Crystal, Method, Interface dipole [eV]
film of CsF(100) [Fm-3m] on BN(110) [F-43m], ML-r2SCAN+rVV10, -1.03
film of CaS(100) [Fm-3m] on TiS2(0001) [P-3m1], ML-r2SCAN+rVV10, -0.88